Surrogate-model predictions

β-SiC, 1NN complex of an extra H atom between lattice sites with Sb at a site normally held by C by surrogate HSE06 -> binding energy (attraction positive) for Sb_C(+1) + H_i(+1) → Sb_C–H_i(+2) -0.24 eV
HfO2 (space group Pca21), complex of substitutional Li on the Hf sublattice and Y at a Hf site by ML-HSE06 -> binding energy when E_F lies at the host's own trapped hole's level 0.91 eV